{"formula": "AlGa4Co7Pd5", "sg": "I4/mmm", "xc": "ML-r²SCAN", "ρ(300 K) [μΩ-cm]": 10.9}
{"formula": "Li2AgI3", "sg": "C2/m", "xc": "ML-r²SCAN+rVV10", "m_e* [m₀]": 0.38}
{"formula": "RbTlSnS3", "sg": "Cmcm", "xc": "ML-r²SCAN+rVV10", "r2SCAN-BTE orientationally averaged lattice thermal conductivity at 300 K in the isotopically pure limit [W/(m·K)]": 0.67}
{"formula": "crystalline W3HfC4/amorphous HfO2 interface, interfacial oxygen 2 nm⁻²", "xc": "ML-r²SCAN", "remark": "a learned potential made the glass", "work of adhesion W_ad for rigid separation [J m-2]": 3.52}
{"formula": "ScIn2GaSe6", "sg": "P21/m", "case": "Ga-on-In antisite, at the chemical potential limit most favorable to the defect", "xc": "ML-r²SCAN+rVV10 with HSE06 band edges", "remark": "further charges may be stable", "E_form (E_F at midgap) [eV]": 0.14}
{"formula": "Ti5Si3(10-10)/ZnSe(100) interface", "xc": "ML-r²SCAN+rVV10", "remark": "this method failed a lab check", "work of interfacial separation [J m-2]": 2.44}
{"formula": "KFeAsF6", "sg": "C2", "xc": "ML-HSE06", "ε_inf": 2.14}
{"formula": "non-crystalline Ge22Sb33Se45", "xc": "ML-r²SCAN with HSE06's shift", "remark": "a learned potential made the glass; this method failed a lab check", "predicted E_g (Tauc) [eV]": 0.72}
{"formula": "Zr4Ni3Ge", "sg": "Pmm2", "xc": "ML-r²SCAN", "shear modulus [GPa]": 39.6}
{"formula": "VP2Se6", "sg": "P1", "case": "substitutional Mo impurity at the vanadium site", "xc": "ML-DD-RSH-CAM", "remark": "further charges may be stable", "transition level ε(+/0) measured from the VBM [eV]": 0.61}
{"formula": "non-crystalline 58TeO2·26SiO2·16TiO2", "xc": "ML-r²SCAN with HSE06's shift", "remark": "a learned potential made the glass; this method failed a lab check", "predicted E_g (Tauc) [eV]": 3.70}
{"formula": "Fe2CdAs2", "sg": "P3m1", "xc": "ML-r²SCAN", "ΔE_f [eV/atom]": 0.00}